Estimates for ideal, clean interfaces

hexagonal K$_3$P (10-10) deposited on monoclinic ScAl$_3$N$_4$ (010) [wurtzite (11-20)] / ML-predicted r2SCAN+rVV10 / work of separation (WoS) 0.8 J m⁻²
tetragonal TeO$_2$ (101) deposited on chalcopyrite CuBS$_2$ (103) / ML-predicted r2SCAN+rVV10 / work of separation (WoS) 0.6 J m⁻²